Estimated by a model fitted to DFT

At the estimated r2SCAN+rVV10 level, a film of NaCl-type HoAs(100) on MAX-phase V2GaC(0001) shows a work of separation of 2.66 J/m^2.
According to estimated r2SCAN+rVV10, Ag(111) on B2O3(01−11) (trigonal boria structure) (remark: this method failed a lab check: a work of adhesion's change between two substrates) has a work of separation of 0.34 J/m^2.
At the estimated r2SCAN+rVV10 level, a film of scheelite-type CaZnF4(001) on trigonal CaI2(0001) shows a work of separation of 0.27 J/m^2.
According to estimated r2SCAN+rVV10, Im-3m Mo(110) on P63/mmc NbSe2(0001) has a work of separation of 2.34 J/m^2.